Estimates for ideal, clean interfaces

ML-r2SCAN+rVV10 predicts that P-4m2 InGaAs2(112) [zincblende (110)] on F-43m InAs(110) has a work of separation of 1.4 J/m².

ML-r2SCAN+rVV10 gives the Pb(001)–LaScO₃(100) (orthorhombic perovskite type) interface (remark: this method failed a lab check: a work of adhesion's change between two substrates) a work of separation of 0.57 J/m².

ML-r2SCAN+rVV10 gives Mo₂C(010) grown on Ca₂Al₂O₅(010) (remark: this method failed a lab check: work of separation) a work of separation of 2.23 J/m².

ML-r2SCAN+rVV10 predicts that PtSn(10-11) grown on Fe₃Al₂Si₃(001) (remark: this method failed a lab check: work of separation) has a work of separation of 3.42 J/m².

ML-r2SCAN+rVV10 predicts that Ni₃S₂(10-11) grown on NbRh₃(110) has a work of separation of 2.83 J/m².

ML-r2SCAN+rVV10 gives InGaAs₂(100) [zincblende (110)] grown on tetragonal BaTiO₃(100) a work of separation of 0.69 J/m².

ML-r2SCAN+rVV10 gives MgS(100) grown on PbTe(100) a work of separation of 0.34 J/m².

ML-r2SCAN+rVV10 predicts that YPd₃(100) grown on Bi₂GeO₅(110) (remark: this method failed a lab check: work of separation) has a work of separation of 2.26 J/m².

ML-r2SCAN+rVV10 gives Tm(0001) grown on Co₂FeAl(111) a work of separation of 4.31 J/m².

ML-r2SCAN+rVV10 gives R3m NiS(11-20) on Fdd2 Y3Ge5(001) a work of separation of 1.68 J/m².

ML-r2SCAN+rVV10 gives P-421c Pd4Se(001) on Fm-3m RbF(100) (remark: this method failed a lab check: work of separation) a work of separation of 0.56 J/m².

ML-r2SCAN+rVV10 predicts that P21/m Pt6Si5(001) on Fm-3m LaS(100) has a work of separation of 2.25 J/m².

ML-r2SCAN+rVV10 predicts that PtSb(10-11) grown on Nb₄N₅(100) has a work of separation of 2.03 J/m².

ML-r2SCAN+rVV10 predicts that Fm-3m PbS(110) on Pmc21 AlInN2(100) [wurtzite (11-20)] has a work of separation of 0.91 J/m².

ML-r2SCAN+rVV10 gives ScGe(010) grown on Sr₂Nb₂O₇(010) (remark: this method failed a lab check: work of separation) a work of separation of 1.72 J/m².

ML-r2SCAN+rVV10 gives YNi₂(111) grown on Ni₂Ge(101) a work of separation of 3.46 J/m².

ML-r2SCAN+rVV10 predicts that HgIn(10-14) grown on Fe₃Al(100) has a work of separation of 2.24 J/m².

ML-r2SCAN+rVV10 gives TaB₂(10-11) grown on WN(10-10) a work of separation of 1.8 J/m².

ML-r2SCAN+rVV10 gives the Ca(001)–Sr-terminated SrSnO₃(010) (orthorhombic perovskite type) interface (remark: this method failed a lab check: a work of adhesion's change between two substrates) a work of separation of 1.05 J/m².

ML-r2SCAN+rVV10 gives LuPd(110) grown on Si(111) (remark: this method failed a lab check: work of separation) a work of separation of 3.14 J/m².

ML-r2SCAN+rVV10 predicts that P41212 SiO2(101) on Fm-3m Mg2Sn(111) has a work of separation of 1.99 J/m².

ML-r2SCAN+rVV10 gives the Ce(001)–Al-terminated AlB₂(0001) (aluminium diboride type) interface (remark: this method has passed no lab check, and failed one on pairs that react) a work of separation of 2.29 J/m².

ML-r2SCAN+rVV10 predicts that δ-NbN(100) grown on MnBi(10-10) has a work of separation of 0.83 J/m².

ML-r2SCAN+rVV10 predicts that Ti₃Ge(110) grown on Mo₂C(010) has a work of separation of 5.29 J/m².